Surrogate-model predictions

Calculations on Ta on the C site beside Be substituting for Si in 3C-SiC (F-43m) with estimated HSE06 yield a binding energy associated with Be_Si(-1) + Ta_C(+1) → Be_Si–Ta_C(0) of 2.56 eV.

Calculations on a complex of a vanadium interstitial and calcium incorporated on the hafnium sublattice in monoclinic HfO₂ with ML-estimated HSE06 yield a binding energy (positive if they attract) (Ca_Hf(-2) + vanadium_i(+2) → Ca_Hf–vanadium_i(0)) of 1.46 eV.